Q: What is the ML-estimated atomic volume of Ge₆H₅IO?
A: 19.24 Å³.
Q: What is the ML-estimated atomic volume of AsEuFeO?
A: 17.73 Å³.
Q: What is the ML-estimated atomic volume of Ag₄As₃F₁₃O₄Zn?
A: 13.21 Å³.
Q: What is the ML-estimated atomic volume of Se₃Si?
A: 27.5 Å³.
Q: What is the ML-estimated atomic volume of CI₈W₂?
A: 32.8 Å³.
Q: What is the ML-estimated atomic volume of BNa₃Te₃ (P2₁/c)?
A: 29.9 Å³.
Q: What is the ML-estimated atomic volume of RbFeS2O6?
A: 14.43 Å³.
Q: What is the ML-estimated atomic volume of Be₄Mn₄Si₇ (I4/mmm)?
A: 11.23 Å³.
Q: What is the ML-estimated atomic volume of CaK₂O₄Si?
A: 15.26 Å³.
Q: What is the ML-estimated atomic volume of SrH₆O₆C₂?
A: 10.19 Å³.